Properties predicted by machine learning for known or invented materials (not first-principles results):

We ran ML-r2SCAN on AlZr4Si2P in P-6m2, no. 187 and found that its reflectance at 650 nm is 49 %.